The numbers that follow are not calculations or measurements: all are machine-learned estimates of what the specified method would give. Some random noise has been added.

For Zr on Si(111) with a single Ge atom replacing Si at the interface (remark: an idealized interface), we find the ML-r2SCAN bulk-to-interface segregation energy to be about -0.2 eV.
With exchange and correlation described by ML-HSE06, the defect-pair binding energy for the first-neighbour pair formed by an interstitial F atom and the F interstitial in silicon (remark: all defects neutral) is about 1.0 eV.
This section concerns one Bi atom in place of a host Ge atom immediately neighbouring In occupying one Ge site in quartz-type GeO2, whose neutral binding energy (referenced to the two isolated neutral defects, positive if pairing is favoured) in ML-HSE06 is 4.5 eV.
The entry for the vacancy-centred Al2NV cluster in Si (Fd-3m) (remark: all defects neutral) records the ML-HSE06 total cluster binding energy as 4.6 eV.
In the ML-r2SCAN+rVV10 description of In(101) on C40-type TaSi2(11-21) with C at 10.4 atoms per nm² trapped beneath the film (remark: this method has passed no lab check, and failed one on pairs that react), the relaxed work of separation is about 1.47 J/m².
Note that the ML-r2SCAN relaxed adhesion energy (work per area to split the interface, minimized over which surface keeps the impurity) for a film of Rh(001) on PdCoO2(01-12) (delafossite structure) with S at 3/4 monolayer coverage at the interface (remark: not checked against measurements) is about 0.5 J/m².
Estimated film-substrate work of separation (including relaxation, with the impurity remaining on the surface where it is more stable) for rutile-type SiO2(100) covered first with an amount of F equivalent to 0.90 ML and then with Mo(110) (remark: this method failed a lab check: a work of adhesion's change between two substrates) (ML-r2SCAN+rVV10): 0.45 J/m².
The ML-HSE06 result for the interstitial binding energy (relative to the existing neutral cluster and a distant neutral interstitial, positive if bound) of Cr at an interstitial site held at a vacant site bordered by two In in substitutional positions in germanium is 2.1 eV.
For a single Pd interstitial attached to a complex of one vacancy and four Se on adjoining lattice sites in Si, ML-HSE06 gives the interstitial detachment energy (cost of moving the added interstitial far from the cluster, all species neutral) as about 1.0 eV.
Using ML-r2SCAN+rVV10, we find that the relaxed separation energy per unit area for the RuAl(110)/CaF2(110) (fluorite structure) interface after the addition of N at a dose of 2.4e14 cm^-2 (remark: this method failed a lab check: a work of adhesion's change between two substrates) is 0.7 J/m².
The ML-HSE06 result for the total complex binding energy (summed formation energies of the neutral constituents minus that of the neutral cluster) of a single Sn3InV defect in silicon is about 4.07 eV.
Going by ML-HSE06, the binding energy (cost of moving the two defects far apart, all species neutral) for Al2O3 (R-3c) with the Ru interstitial sitting right next to an interstitial Mo atom should be about -0.2 eV.
ML-r2SCAN predicts the segregation energy for an interstitial Zn atom located at the Si(111)/La boundary (remark: an idealized interface) to be -2.4 eV.
Density functional theory with ML-r2SCAN+rVV10 puts the work of adhesion (energy per area to part the interface into relaxed surfaces, leaving the impurity where the energy is lower) for Mo(110)/rhombohedral perovskite-type LaAlO3(10-14) with 6.2 atoms of H per square nanometre between film and substrate (remark: this method failed a lab check: a work of adhesion's change between two substrates) at about 1.5 J/m².
